melt-quenched amorphous hafnium aluminum lanthanum oxide (Hf₀.₄₄Al₀.₄La₀.₁₆O₁.₇₂)
functional: ML-r2SCAN+rVV10
remark: a learned potential made the glass
elastic modulus: 131 GPa

melt-quenched amorphous Se-Ge-Sb (15 at.% Ge and 10 at.% Sb, balance Se)
functional: ML-r2SCAN+rVV10
remark: a learned potential made the glass
elastic modulus: 14.5 GPa

melt-quenched amorphous zinc hafnium tin gallium oxide (Zn₀.₆₄Hf₀.₁₇Sn₀.₁₄Ga₀.₀₅O₁.₃₃₅)
functional: ML-r2SCAN+rVV10
remark: a learned potential made the glass
elastic modulus: 111 GPa

amorphous In39Ba28Ta27Y6 oxide
functional: ML-r2SCAN+rVV10
remark: a learned potential made the glass
elastic modulus: 72 GPa